Machine-learning estimates (not first-principles results).

| crystal | method | remark | energy of formation from the elements [eV atom⁻¹] |
|---|---|---|---|
| amorphous Ti0.67W0.2Nb0.13O2.265 | ML-r2SCAN+rVV10 | a learned potential made the glass | -2.97 |